| compound | method | remark | valence band offset (AlAs0.875Sb0.125 relative to Al0.5625Ga0.4375As) [eV] |
|---|---|---|---|
| junction between AlAs0.875Sb0.125 and Al0.5625Ga0.4375As on GaAs(110) | ML-HSE06 + SOC | this method failed a lab check | 0.06 |